Estimates, from a fitted model

# ML-estimated lattice constant a [nm]; ML-estimated thermal conductivity [W/(m K)]
Rb2NiN2 (P-3m1) is 0.554 2.31